Surrogate-model predictions

α-Al2O3, complex of Ga substituting for Al and interstitial Mn at nearest-neighbour separation | surrogate HSE06 | pair binding energy at total charge +3: 0.19 eV
wurtzite GaN (P63mc), nearest-neighbour pair of a vacant N site and the N vacancy | ML-estimated HSE06 | binding energy for v_N(0) + v_N(0) → v_N–v_N(0): 1.07 eV
monoclinic ZrO2 (P21/c), nearest-neighbor pair of substitutional Be on the Zr sublattice and Ag in place of one Zr atom | ML-HSE06 | pair binding energy at total charge -3: 0.75 eV
wurtzite ZnO, Nb replacing a Zn atom next to an extra, interstitial Co atom | surrogate HSE06 | complex binding energy with E_F at the conduction band's bottom: -0.28 eV
Si, Bi on interstitial sites with charge +1, diamond-cubic | estimated r2SCAN | migration barrier: 1.18 eV
Ga2O3 (C2/m), interstitial Ni atom in the +3 charge state, β-phase | ML-estimated HSE06 | migration enthalpy: 0.53 eV
monoclinic HfO2, single O interstitial adjacent to an extra K atom between lattice sites | estimated HSE06 (remark: shallow levels aren't counted) | transition level above valence band (+2/+1): 0.61 eV
zinc-blende GaAs (F-43m), complex of an empty As lattice site and one Y atom in place of a host Ga atom at nearest-neighbour separation | ML-estimated HSE06 (remark: shallow levels aren't counted) | transition level below conduction band (-1/-2): 0.02 eV
rock-salt MgO, Ga on Mg's site next to I on O's site | ML-HSE06 | binding energy at E_F = the conduction band's bottom: 1.06 eV
bixbyite In2O3 (Ia-3), C substituting for O and one Sr atom in place of a host In atom side by side | ML-estimated HSE06 (remark: shallow levels aren't counted) | depth of the +5/+3 level below the CBM: 0.63 eV
C (Fd-3m), first-neighbour pair formed by the Mn_i defect and a vacancy left by a missing C atom | ML-HSE06 (remark: shallow levels aren't counted) | location of ε(-1/-2) above the valence band edge: 5.05 eV
zinc-blende InP (F-43m), first-neighbour pair formed by O substituting for P and Be on the In sublattice | ML-predicted HSE06 | charge-neutral pair binding energy: 1.85 eV
β-Si3N4, Fe_Si-Sr_Si pair | surrogate HSE06 | binding energy (positive if they attract) (Fe_Si(0) + Sr_Si(+1) → Fe_Si–Sr_Si(+1)): 0.95 eV
sinoite (Si2N2O), H_i defect adjacent to a single Mn atom replacing Si | surrogate HSE06 | Fermi-level-dependent binding energy at the conduction band's bottom: -0.89 eV
4H-SiC (P63mc), K on C's site next to interstitial O | ML-estimated HSE06 (remark: shallow levels aren't counted) | CBM-referenced depth of ε(+3/+2): 2.5 eV
rutile SnO2, Si on Sn's site next to a vacancy of Sn | surrogate HSE06 | binding energy associated with Si_Sn(0) + v_Sn(-3) → Si_Sn–v_Sn(-3): 0.98 eV
Sc2O3, interstitially diffusing F in the -1 charge state, bixbyite | ML-estimated r2SCAN | migration barrier: 1.54 eV
wurtzite AlN (#186), vanadium interstitial adjacent to a barium dopant on an aluminum site | ML-predicted HSE06 (remark: shallow levels aren't counted) | transition level above valence band (+3/+2): 0.02 eV
cubic AlAs, extra, interstitial N atom beside a C atom at an interstitial site | surrogate HSE06 (remark: shallow levels aren't counted) | location of ε(0/-1) above the valence band edge: 1.11 eV
GeO2 (P3121), Cr migration by the interstitial mechanism, α-quartz, charge +1 | ML-HSE06 | hopping barrier for long-range diffusion: 0.33 eV
zinc-blende ZnTe, complex of a Hf_Zn substitution and substitutional sulfur on the tellurium sublattice | ML-predicted HSE06 (remark: shallow levels aren't counted) | ε(+2/0) − E_V: 1.33 eV
diamond-cubic Ge, vacancy of Ge next to interstitial Cr | ML-predicted HSE06 (remark: shallow levels aren't counted) | E(-1/-2) − E_VBM: 0.53 eV